Estimates, from a fitted model

compound | ML-estimated Debye θ [K]
Zr₂S = 370
PrBiSSeO = 220
S2Pt3Se = 220
orthorhombic Si₀.₉₄As₀.₀₆ (space group Cmce) = 550
Fe₆Mo₆C = 460
cubic YbPtPd₄ (space group F4̄3m) = 250
DyRhS = 280
Sn₀.₀₁Ge₀.₉₈₇Se = 220
V₈Ga₃Te₃S₁₆ = 310
NdTe₅Pd₇ = 190
Dy5Y3O12 (space group P1) = 410
GeO = 380
Te3Sb3S = 170
Lu₂Rh₅GeB₂ = 370
Y₃Hf₂Ni₂₀Ge₂₀ = 390
DySiPd₂ = 260